Neither calculated nor measured, every value below is a machine-learned model's estimate of what the named method would find. Some random noise has been added.

For a system consisting of the interface between Ir(001) and rutile-type IrO2(110) containing N at a dose of 1.4e15 cm^-2 (remark: not checked against measurements), the ML-estimated r2SCAN work of separation (relaxed separated slabs minus the joined interface, per unit area, with the impurity on its preferred side) is 0.1 J/m2.
For the work of separation after relaxation for the interface between In(101) and TiSi-ended Mn5Si3-type Ti5Si3(10-11) containing a sheet density of 7.4e14 H atoms per cm² (remark: not checked against measurements), the ML-estimated r2SCAN value is about 1.1 J/m2.
With ML-estimated r2SCAN, the work of separation (relaxed separated slabs minus the joined interface, per unit area, with the impurity on its preferred side) for Ag(001) on C40-type TaSi2(11-21) with a sheet density of 9.6e14 H atoms per cm² between them (remark: not checked against measurements) is about 1.0 J/m².
Question: For the Pd(111)/rutile-type TiO2(101) junction incorporating 6.0e14 Mg atoms per square centimetre (remark: this method failed a lab check: a work of adhesion's change between two substrates), what is the work of separation after relaxation in ML-estimated r2SCAN+rVV10? Answer: 2.2 J/m2.
Estimated separation energy per unit area (after relaxation, impurity kept on the side that minimizes the energy) for Ta(110) deposited over 7.4 C atoms per square nanometre on tetragonal zirconia-type HfO2(101) (remark: this method failed a lab check: a work of adhesion's change between two substrates) (ML-estimated r2SCAN+rVV10): 1.3 J/m².
